crystal; space group; theory; result
Y3Zr3CuTe2; P-62m; ML-DFT-r2SCAN; B/G ratio 1.7
BaScNi2Bi2; P63/mmc, hexagonal; ML-DFT-r2SCAN; density of states at the Fermi energy 0.47 per eV per atom